Surrogate-model predictions for real and hypothetical materials (not calculations).

We ran ML-DD-r²SCANH with spin-orbit coupling on SnBi$_{2}$MgO$_{6}$ (R3, rhombohedral) and found that its energy by which the lowest direct gap exceeds the band gap with the DD-r2SCANH functional is 0.101 eV.
When Ga$_{2}$YN$_{3}$ (Cmc2$_{1}$, orthorhombic) is calculated with ML-DD-r²SCANH with spin-orbit coupling, the energy by which the lowest direct gap exceeds the band gap with the DD-r2SCANH functional is 0.012 eV.
We ran ML-DD-r²SCANH with spin-orbit coupling on VZrBaPO$_{8}$ (Cm, monoclinic) and found that its energy by which the lowest direct gap exceeds the band gap with the DD-r2SCANH functional is 0.043 eV.
When Lu2CdSeO3 (P-1) is calculated with ML-DD-r²SCANH with spin-orbit coupling, the energy by which the lowest direct gap exceeds the band gap with the DD-r2SCANH functional is 0.019 eV.
When VGd$_{2}$O$_{2}$Se$_{2}$ (P$\bar{6}$2c, hexagonal) is calculated with ML-DD-r²SCANH with spin-orbit coupling, the energy by which the lowest direct gap exceeds the band gap with the DD-r2SCANH functional is 0.039 eV.
When Zn$_{2}$CuO$_{3}$ (C2/c, monoclinic) is calculated with ML-DD-r²SCANH, the energy by which the lowest direct gap exceeds the band gap with the DD-r2SCANH functional is 0.051 eV.
When KNbSe2 (Pnma) is calculated with ML-DD-r²SCANH with spin-orbit coupling, the energy by which the lowest direct gap exceeds the band gap with the DD-r2SCANH functional is 0.052 eV.
We ran ML-DD-r²SCANH with spin-orbit coupling on W$_{2}$Gd$_{3}$SbO$_{12}$ (P2, monoclinic) and found that its energy by which the lowest direct gap exceeds the band gap with the DD-r2SCANH functional is 0.045 eV.